# A fitted model's guesses for possibly hypothetical materials

Formula  Space group  Case  Method  Remark  Result
PAuO2F6  C2  (20-1) surface  ML-DFT (r2SCAN)  -  specific surface energy 0.15 J m-2
Ga2 In3 Li1 N6 Tl1  Cm, No. 8  -  ML-hybrid DFT (HSE06)  -  predicted energy band gap 0.16 eV
LaAl0.5In0.5O3/LaGa0.5In0.5O3 on SrZrO3(001)  -  -  an ML model of a dielectric-dependent hybrid with spin–orbit coupling  this method failed a lab check  CBO (LaGa0.5In0.5O3 − LaAl0.5In0.5O3) -0.88 eV
Al6 As12 Bi3 Sc1 Sr12  P21, No. 4  -  ML-r²SCAN+rVV10  -  effective mass (holes) 0.93 m₀
gallium phosphide (001) contacted by ZrNi  -  -  ML-r²SCAN with HSE06 band edges  this method failed a lab check  n-type Schottky barrier height 1.02 eV
B2 Ho1 Ru3  P6/mmm, No. 191  ruthenium vacancy hopping, path: the easiest  ML-r²SCAN on a learned potential's paths  -  migration energy barrier 2.49 eV
LaRu2 on Cd2SeTe(001)  -  -  ML-DFT (r2SCAN)  -  interfacial energy -1.42 J m-2
O12 S1 Si2 Sr5  Pnma, No. 62  -  ML-DFT (r2SCAN)  without LO-TO splitting  ω_max(Γ) 1168 cm-1